Formula  Space group  Case  Theory  Remark  Result
SiSeS  C2/m, monoclinic  F incorporated on the Se sublattice  ML-DD-RSH-CAM  further charges may be stable  charge-state transition level (+/0) referenced to the VBM 2.07 eV
(010)-oriented BaNaCsP2O7 surface  P21/c, monoclinic  from the bulk band edges  ML-HSE06  -  ionization energy 6.82 eV
(0001)-oriented SeCu3 surface  P63/mmc, hexagonal  -  ML-RPBE  -  CO adsorption energy (RPBE) -0.46 eV
W(110)/C(111) (diamond structure) stack  -  -  ML-r2SCAN+rVV10 with HSE06 band edges  -  φBn 4.05 eV
TlBe2(LuO3)F2  R32  (0001) surface, from the bulk band edges  ML-HSE06  -  ionization energy 6.17 eV
largely disordered Ni3Zr in contact with amorphous ZrO2  -  -  ML-r²SCAN  a learned potential made the glass; this method failed a lab check  effective work function 3.81 eV
AuInAl2CaBa  P-42m, tetragonal  -  ML-r²SCAN  -  estimated VBM–CBM gap 0.00 eV
(10-14)-oriented Pt3Mn2S6 surface  R-3m, rhombohedral  -  ML-r2SCAN+D4  -  surface energy 0.60 J/m2
largely disordered TaSn in contact with amorphous HfO2  -  -  ML-r²SCAN  a learned potential made the glass; this method failed a lab check  effective work function 4.19 eV
Rh4GaLiO8  F-43m, cubic  at a temperature of 300 K  ML-r²SCAN  -  lattice thermal conductivity κl in the absence of isotopic disorder 50 W/m·K
nickel titanium trioxide  C2/c, monoclinic  -  ML-r2SCAN+U  without LO-TO splitting  maximum zone-center phonon frequency (no LO-TO splitting) 772 cm^-1
K2Zn2Ga4SnI4Cl8  P2/m  -  ML-r2SCAN+rVV10  -  G-modulus 5.6 GPa
Hf5Si3 on 3C-SiC(001)  -  -  ML-r2SCAN with HSE06 band edges  this method failed a lab check  φBn 0.42 eV
(10-10)-oriented 413 MAX phase Ti4AlN3 surface  -  -  ML-PBEsol  -  vacuum work function 3.54 eV
BiScO3/PbSnO3 on PrScO3(001)  -  -  an ML model of a dielectric-dependent hybrid with spin–orbit coupling  this method failed a lab check  barrier height for electrons going from BiScO3 to PbSnO3 -0.57 eV
zirconium  P6/mmm, hexagonal  dilute-limit Si incorporation  ML-r²SCAN  -  solution enthalpy referenced to the pure solute element -0.95 eV
Tl8Sr3K3Br17  Cmc21, orthorhombic  -  ML-r2SCAN+rVV10  without LO-TO splitting  maximum zone-center phonon frequency (no LO-TO splitting) 167 cm^-1
PdNi3Tl4O14  R-3m, rhombohedral  -  ML-r2SCAN+U  -  effective mass (holes) 2.64 mₑ
Al(001)/ZrO2(−111) (baddeleyite structure) stack  -  -  ML-r2SCAN+rVV10  this method failed a lab check  ideal work of separation 1.08 J/m2
C8H6FNO  P21  carriers: electrons  ML-HSE06 with spin-orbit coupling where it matters, over all directions  -  CBM effective mass 4.6 mₑ
monolayer MoSi2N4 on Ni(100)  -  -  ML-r2SCAN+rVV10  -  unrelaxed interfacial cleavage energy 0.80 J/m2
(11-20)-oriented Ag2PtTm3 surface  P-3m1, trigonal  -  ML-r2SCAN+rVV10  -  vacuum work function 3.54 eV
In2BeSiP4  I-42m, tetragonal  temperature: 300  ML-r2SCAN+rVV10  -  isotopically pure average lattice thermal conductivity at 300 K (r2SCAN, BTE) 28.4 W/m·K
Fm-3m Rh(100) contact to Fd-3m La2Zr2O7(110)  -  -  ML-r2SCAN+rVV10 with HSE06 band edges  this method failed a lab check  φBn 2.45 eV